formula & functional & remark & ε(0) \\
\hline
a-Ge$_{15}$Se$_{22}$Te$_{63}$ & ML-r2SCAN meta-GGA & a learned potential made the glass & 23.4 \\